Estimated by a model fitted to DFT

bixbyite Sc2O3, diffusion of the Li(Sc)-v(Sc) complex, q=-5
functional: ML-predicted r²SCAN
migration barrier: 1.92 eV

GaN (P63mc), W migration by the vacancy mechanism, wurtzite, on Ga's site, paired with a vacancy of Ga, charge 0
functional: ML-predicted r²SCAN
migration barrier: 2.92 eV

fluorite-type CoSi2, diffusion of the Ni(Si)-v(Si) complex
functional: ML-predicted r²SCAN
migration barrier: 1.75 eV

Si2N2O (Cmc21), Cl migration by the vacancy mechanism, orthorhombic, on N's site, paired with a vacancy of N, charge +3
functional: ML-estimated HSE06
migration barrier: 4.63 eV

corundum Al2O3, Pd(i) migration, q=+3
functional: surrogate HSE06
migration barrier: 3.1 eV

rhombohedral LaAlO3, Be(i) migration, q=+2
functional: ML-predicted r²SCAN
migration barrier: 1.33 eV

C54 TiSi2, diffusion of the S(Ti)-v(Ti) complex
functional: ML-predicted r²SCAN
migration barrier: 3.66 eV

β-Ga2O3, Mo(i) migration, q=+3
functional: ML-HSE06
migration barrier: 1.51 eV

cuprite Cu2O, Au(i) migration, q=+1
functional: surrogate r²SCAN
migration barrier: 0.48 eV

CdTe, interstitial vanadium diffusion, q=+4
functional: estimated r²SCAN
migration barrier: 1.31 eV

tetragonal ZrO2, As(i) migration, q=+5
functional: ML-r²SCAN
migration barrier: 2.66 eV

diamond-cubic C, diffusion of the Cu(C)-v(C) complex, q=-2
functional: ML-r²SCAN
migration barrier: 6.98 eV